Machine-learning estimates, not calculations

- Fd-3m YPt2(110) on Ia-3 Dy2O3(110): estimated r2SCAN+rVV10 (remark: this method failed a lab check: work of separation) separation work 1.92 J m⁻²
- FePd(101) [P4/mmm] on TaSi2(10-11) [P6422]: estimated r2SCAN+rVV10 separation work 3.64 J m⁻²
- Nb21S8(100) [I4/m] on Li(100) [Im-3m]: estimated r2SCAN+rVV10 separation work 1.81 J m⁻²
- Ga2Te5(101) [I4/m] on Si(110) [Fd-3m]: estimated r2SCAN+rVV10 separation work 1.49 J m⁻²